Estimates, from a fitted model

Ce0.03Ho0.97NiSb (cerium holmium nickel antimonide) has an ML-estimated bandgap of 0.19 eV.